| Crystal | Space group | Method | Electron effective mass [m₀] |
|---|---|---|---|
| SrB2O4 | P-1 | ML-DFT (r2SCAN) | 0.61 |